Estimates, from a fitted model

# ML-estimated formation enthalpy [eV/at.]; ML-estimated volume per atom V₀ [Å³]; ML-estimated bulk modulus K [gigapascals]
Li1 O2 Tb1, -3.20 13.1 110
Ag2 Be1 F4, -2.14 13.1 50
B12 La1 (Fm-3m), -0.32 8.5 210
Ga2 K1 Mn1 O7 V1, -2.28 14.5 67
CsW3S3NO17, -1.74 14.7 36
MnAl2Ni, -0.45 12.9 120
Br3 Cl4 Gd1 Hf1, -2.11 30 17
AgN0.99B0.01O3, -0.26 12.8 28
TlSn3F9, -2.42 17.2 24
LaMn2H7, -0.34 9.4 58
Au1 I3, -0.06 38 13
K2RbSb3F14, -2.66 17.1 18
Co1 Hg1, 0.19 15.8 110
Ga4 K2 Te7, -0.68 33 19
Ta1 Zr1, -0.04 20 130
Fm-3m Ni0.4Sr0.6F2, -3.42 13.4 78